1. rhombohedral trifluoride-type AlF$_3$ (10$\bar{1}$0) with a CuZn (110) overlayer: ML-r²SCAN+rVV10 with HSE06 band edges Schottky barrier to the conduction band 2.45 eV
2. β-NaFeO2-type MgSiN$_2$ (100) with a Sn (100) overlayer: ML-r²SCAN+rVV10 with HSE06 band edges Schottky barrier to the conduction band 3.16 eV
3. B-type pentoxide-type Ta$_2$O$_5$ (110) with a NiAl (110) overlayer: ML-r²SCAN+rVV10 with HSE06 band edges Schottky barrier to the conduction band 1.41 eV
4. Zr-ended orthorhombic perovskite-type SrZrO$_3$ (010) with a Sb (0001) overlayer: ML-r²SCAN+rVV10 with HSE06 band edges Schottky barrier to the conduction band 2.88 eV
5. rock salt-type KBr (110) with a Cu (111) overlayer: ML-r²SCAN+rVV10 with HSE06 band edges Schottky barrier to the conduction band 2.30 eV
6. Sr-ended orthorhombic perovskite-type SrSnO$_3$ (010) with a Pd (001) overlayer: ML-r²SCAN+rVV10 with HSE06 band edges Schottky barrier to the conduction band 1.00 eV
7. antifluorite-type Li$_2$O (111) with a Sn (100) overlayer: ML-r²SCAN+rVV10 with HSE06 band edges Schottky barrier to the conduction band 5.09 eV
8. antifluorite-type Li$_2$O (111) with an Al$_3$Sc (111) overlayer: ML-r²SCAN+rVV10 with HSE06 band edges Schottky barrier to the conduction band 4.61 eV